# Approximate values from a learned model for known or invented materials (not first-principles results)

formula; symmetry; system; theory; remark; result
amorphous Hf2P2O9 on 4H-SiC; -; -; ML-r2SCAN with hybrid band edges; "a learned potential made the glass; this method failed a lab check"; electron tunneling barrier 2.61 eV
P63/mmc Co(0001) on I-4 ZnAl2Te4(100); -; -; ML-r2SCAN+rVV10 with HSE06 band edges; this method failed a lab check; electron Schottky barrier 1.53 eV
SrSnO3/KSb0.5Ta0.5O3 heterojunction grown on HoLuO3(001); -; -; an ML model of a dielectric-dependent hybrid + spin-orbit coupling; this method failed a lab check; conduction-band offset (second layer minus the first layer) 0.68 eV
tetragonal WTi2O2 (001) surface; P4/nmm, #129; -; ML-r2SCAN; -; work function φ 2.55 eV
orthorhombic PtF4(100) on top of cubic BAs(110); -; -; ML-r2SCAN+rVV10; this method failed a lab check; interfacial work of separation 2.68 J/m2
MnO2; Cm; Mn vacancy; ML-r2SCAN with HSE06 band edges; further charges may be stable; ε(-/0) − Ev 1.41 eV
KNbO3/PbZrO3 on BiAl0.25Sc0.75O3(001); -; -; an ML model of a dielectric-dependent hybrid + spin-orbit coupling; this method failed a lab check; conduction-band offset (second layer minus the first layer) 1.24 eV
monoclinic C34H22S4; C2/m, #12; -; ML-r2SCAN; -; r2SCAN electronic dielectric constant 4.19
orthorhombic In3Pd4Mn; Pmmn, #59; -; ML-r2SCAN; -; estimated band-gap energy 0.00 eV
Al0.375In0.625Sb/Al0.625Ga0.375As0.25Sb0.75 heterojunction grown on InP(001); -; -; ML-HSE06 + spin-orbit coupling; this method failed a lab check; valence-band offset (first layer minus the second layer) 0.52 eV
orthorhombic MnSb4O6Cl2; P212121, #19; -; ML-r2SCAN+U; -; rigidity modulus 16.5 GPa
rhombohedral Mn2V2C3 (0001) surface; R-3m, #166; -; ML-r2SCAN; -; work function φ 4.47 eV